| compound | symmetry | case | functional | remark | result |
|---|---|---|---|---|---|
| film of Nb<sub>3</sub>B<sub>4</sub>(001) [Immm] on Ag<sub>2</sub>O<sub>3</sub>(010) [Fdd2] | - | - | ML-r2SCAN+rVV10 with HSE06 band edges | this method failed a lab check | electron barrier 0.28 eV |
| Zn<sub>0.4375</sub>Cd<sub>0.5625</sub>Se<sub>0.625</sub>Te<sub>0.375</sub>/InAlAs (In content 87.5%) interface, pseudomorphic on ZnTe(001) | - | - | ML-HSE06 + spin-orbit coupling | this method failed a lab check | electron barrier from the first layer into the second -0.48 eV |
| body-centered cubic niobium | - | isolated Mo solute atom | ML-r²SCAN | - | heat of solution from its element -0.27 eV |
| Ag<sub>4</sub>Bi<sub>2</sub>Pd<sub>2</sub>PtRh<sub>3</sub> | Pm | - | ML-r²SCAN | - | shear modulus 37.2 GPa |
| La7Ti2Mn10Ni14Mo | Pm | - | ML-r2SCAN, quasi-harmonic to first order | - | mean linear thermal expansion at 300 K by r2SCAN 12.2 10⁻⁶/K |
| Pb<sub>2</sub>YZn<sub>2</sub> | I4/mmm | - | ML-r²SCAN | - | mean linear thermal expansion at 300 K 20.1 ppm/K |
| Mn2HF3 | P21/c, monoclinic | - | ML-r2SCAN+U | without LO-TO splitting | highest zone-center phonon frequency 1443 cm-1 |
| Rb<sub>2</sub>Se<sub>5</sub>V | C2 | - | ML-r2SCAN+rVV10 | - | bulk modulus 16.9 GPa |